Learned estimates of DFT results for known or invented materials:

With ML-r²SCAN, we obtain for Pt12Pd9IrInTb (P3m1) a λ at the reflectance dip of 452 nm.